# Surrogate-model predictions for real and hypothetical materials (not calculations)

BiCu₂Se₃ (Cc, no. 9) by ML-r2SCAN+rVV10 -> Drude plasma frequency 2.1 eV
ordered Sr₂.₅Ca₂.₅SnPd₆ (Immm, no. 71) by ML-DFT-r2SCAN -> Drude plasma frequency 2.8 eV
La4RhPdAu2 (P2/m) by ML-DFT-r2SCAN -> Drude plasma frequency 3.8 eV
Pa₂GaFe₇Si₆ (C2/m, no. 12) by ML-DFT-r2SCAN -> Drude plasma frequency 1.4 eV